# Values estimated by a neural network for possibly hypothetical materials (not calculations)

SbTeSe glass (atomic ratio Sb:Te:Se = 35:15:50) by ML-r2SCAN+rVV10 (remark: a learned potential made the glass) -> elastic modulus (E) 19.9 GPa
In0.1875Al0.8125Sb0.5P0.5/AlAs on GaSb(001) by ML-HSE06+SOC (remark: this method failed a lab check) -> valence band offset ΔEv (positive if lower in the second layer) 0.16 eV
WNa4O5(0 1 0) (#14) by ML-r²SCAN -> surface energy per unit area 0.61 J m-2
Mg2CaAs2 (#164), Mg-on-As antisite (Mg(As)) by ML-DD-RSH-CAM (remark: further charges may be stable) -> (0/−) level relative to the valence band maximum 1.73 eV
Sr2YNbO6 (Pn-3), O migration by the interstitial mechanism, path: the easiest by ML-HSE06 on a learned potential's paths -> migration energy barrier 0.95 eV
Al33Si5.8O61.2 glass by ML-r²SCAN (remark: a learned potential made the glass) -> formation energy per atom -3.08 eV atom⁻¹
PtNi2Co(1 0 1) (#123) by ML-r²SCAN -> surface energy per unit area 2.24 J m-2
single-layer ZrNCl/NbS2 by ML-r2SCAN+rVV10 -> unrelaxed work of separation W_sep 0.24 J m-2